Estimated by a model fitted to DFT

Calculations on Pm-3m Sc3InN(100) on Fm-3m CoSi2(110) with ML-r²SCAN+rVV10 yield a work of separation of 2.9 J/m².
With ML-r²SCAN+rVV10, we obtain for the Cr (110)/YAlO3 (100) interface (remark: this method failed a lab check: a work of adhesion's change between two substrates) a work of separation of 2.1 J/m².
Calculations on P4/nmm PaAs2(001) on Pm-3m MgAu(111) with ML-r²SCAN+rVV10 yield a work of separation of 1.4 J/m².
With ML-r²SCAN+rVV10, we obtain for B2 HoRh (110)/tetragonal TiAl3 (101) a work of separation of 3.1 J/m².
With ML-r²SCAN+rVV10, we obtain for Tl(0001) on MoN(10−11) (δ-MoN structure) (remark: this method has passed no lab check, and failed one on pairs that react) a work of separation of 1.6 J/m².
With ML-r²SCAN+rVV10, we obtain for hexagonal PtSb (10-10)/fcc Cu (100) a work of separation of 2 J/m².
Calculations on rhombohedral CuInO2 (11-20)/hexagonal Ba4Ta2O9 (10-10) with ML-r²SCAN+rVV10 yield a work of separation of 0.8 J/m².
With ML-r²SCAN+rVV10, we obtain for hexagonal Ho (10-10)/cubic Pd3Sn (100) a work of separation of 4.2 J/m².